Machine-learning estimates, not calculations

Ti(0001) (P63/mmc) deposited on DyNiSb(110) (F-43m) | estimated r²SCAN+rVV10 (remark: this method failed a lab check: work of separation) | ideal work of separation (W_sep): 3.1 J/m2
TaNi3(010) (Pmmn) deposited on MnBi(10-10) (P63/mmc) | estimated r²SCAN+rVV10 | ideal work of separation (W_sep): 2.9 J/m2
Sr2ZnN2(001) (I4/mmm) deposited on AuI(001) (P42/ncm) | estimated r²SCAN+rVV10 | ideal work of separation (W_sep): 0.4 J/m2
Y3Ge5(010) (Fdd2) deposited on Pt(111) (Fm-3m) | estimated r²SCAN+rVV10 | ideal work of separation (W_sep): 3.5 J/m2
Pm-3m HoTl(100) on Pnma NiSi(001) | estimated r²SCAN+rVV10 | ideal work of separation (W_sep): 3.4 J/m2
PtTe2(0001) (P-3m1) deposited on BaNbO3(110) (Pm-3m) | estimated r²SCAN+rVV10 | ideal work of separation (W_sep): 0.6 J/m2
Hf3Al3C5(0001) (P63/mmc) deposited on PtCoO2(0001) (R-3m) | estimated r²SCAN+rVV10 | ideal work of separation (W_sep): 5.8 J/m2
Pm-3m MgAg(110) on C2/c ZrMo2O8(11-1) | estimated r²SCAN+rVV10 (remark: this method failed a lab check: work of separation) | ideal work of separation (W_sep): 1.4 J/m2
Im-3m Li(100) on Fd-3m C(110) | estimated r²SCAN+rVV10 (remark: this method failed a lab check: work of separation) | ideal work of separation (W_sep): 2.9 J/m2
PtCoO2(01−12) (delafossite structure) covered by TiN(001) | estimated r²SCAN+rVV10 (remark: this method has passed no lab check, and failed one on pairs that react) | separation work: 2 J/m2
P42/mnm MoO2(100) on R-3m B6O(01-12) | estimated r²SCAN+rVV10 (remark: this method failed a lab check: work of separation) | ideal work of separation (W_sep): 3.8 J/m2
Pt2Si3(0001) (P63/mmc) deposited on Tc(10-10) (P63/mmc) | estimated r²SCAN+rVV10 | ideal work of separation (W_sep): 3.8 J/m2